Estimated by a model fitted to DFT

- monoclinic HfO2, complex of iron replacing a hafnium atom and tin on the hafnium site: ML-predicted HSE06 binding energy with the Fermi level at the host's own trapped hole's level -0.03 eV
- α-quartz SiO2, Sc atom occupying a Si site beside N on the O site: ML-estimated HSE06 binding energy (attraction positive) for N_O(+1) + Sc_Si(0) → N_O–Sc_Si(+1) 2.08 eV
- β-SiC, defect pair of a vanadium interstitial and Al replacing C: estimated HSE06 hybrid DFT binding energy (positive if they attract) (Al_C(-1) + vanadium_i(+2) → Al_C–vanadium_i(+1)) 1.9 eV